Estimated by a model fitted to DFT

ML-r2SCAN+rVV10 predicts that the BaMoO₃(111)/Pt(110) interface has a work of separation W_sep of 4.2 J m⁻².

ML-r2SCAN+rVV10 predicts that the LiZn(111)/Ti₅Si₃(0001) interface has a work of separation W_sep of 2.6 J m⁻².

ML-r2SCAN+rVV10 predicts that the bcc W(110)/hexagonal NbN(101̄1) interface has a work of separation W_sep of 4.3 J m⁻².

ML-r2SCAN+rVV10 predicts that the CuPN₂(100)/AlSb(111)B interface has a work of separation W_sep of 2.3 J m⁻².

ML-r2SCAN+rVV10 predicts that the Y₄C₅(010)/TaB(001) interface has a work of separation W_sep of 3.6 J m⁻².

ML-r2SCAN+rVV10 predicts that the MnIr(110)/Pd₂₀Te₇(112̄0) interface has a work of separation W_sep of 3.2 J m⁻².

ML-r2SCAN+rVV10 predicts that the TmAu(110)/BeSe(110) interface (remark: this method failed a lab check: work of separation) has a work of separation W_sep of 1.4 J m⁻².

ML-r2SCAN+rVV10 gives the AgLaOS(001)/MnTe(101̄0) interface a work of separation W_sep of 0.7 J m⁻².

ML-r2SCAN+rVV10 gives the ZnGa₂O₄(110)/Xe(110) interface a work of separation W_sep of 0.3 J m⁻².

ML-r2SCAN+rVV10 predicts that the Pt₂B(101̄0)/Mg₄Ta₂O₉(0001) interface (remark: this method failed a lab check: work of separation) has a work of separation W_sep of 1 J m⁻².

ML-r2SCAN+rVV10 gives β-silicon nitride-structured Si₃N₄(101̄0) with a Pd(001) overlayer (remark: this method failed its lab check) a work of separation W_sep of 2.6 J m⁻².

ML-r2SCAN+rVV10 gives the FeRh(110)/CoPt(100) interface a work of separation W_sep of 4.7 J m⁻².

ML-r2SCAN+rVV10 gives P6/mmm NbAu2(10-10) on Cmcm YGe3(001) a work of separation W_sep of 3.1 J m⁻².

ML-r2SCAN+rVV10 predicts that the hexagonal BN(0001)/Ca₂V₂O₇(001) interface has a work of separation W_sep of 0.4 J m⁻².

ML-r2SCAN+rVV10 gives the NbAu₂(101̄0)/GeSe(100) interface (remark: this method failed a lab check: work of separation) a work of separation W_sep of 2.6 J m⁻².

ML-r2SCAN+rVV10 gives the Cu(111)/Mo₂GaC(0001) interface a work of separation W_sep of 4.4 J m⁻².

ML-r2SCAN+rVV10 predicts that the InOF(101)/InAs(110) interface has a work of separation W_sep of 0.9 J m⁻².

ML-r2SCAN+rVV10 gives the AcH₂(110)/BaMoO₃(100) interface a work of separation W_sep of 2.5 J m⁻².

ML-r2SCAN+rVV10 gives the YMg(100)/Ba₂SnO₄(001) interface (remark: this method failed a lab check: work of separation) a work of separation W_sep of 1.3 J m⁻².

ML-r2SCAN+rVV10 predicts that Pnma Pt2Ge3(001) on Fm-3m Co(111) has a work of separation W_sep of 3 J m⁻².

ML-r2SCAN+rVV10 gives the V₂B₃(111)/ZrSi(001) interface a work of separation W_sep of 2.9 J m⁻².

ML-r2SCAN+rVV10 predicts that CaMoO₄(001) with a La(001) overlayer (remark: this method failed a lab check: a work of adhesion's change between two substrates) has a work of separation W_sep of 1.6 J m⁻².

ML-r2SCAN+rVV10 gives the Pt₂Si₃(0001)/Na₂S(111) interface (remark: this method failed a lab check: work of separation) a work of separation W_sep of 0.7 J m⁻².

ML-r2SCAN+rVV10 gives Pnma Ir2Si(001) on P21212 Pd7Se4(110) a work of separation W_sep of 2.9 J m⁻².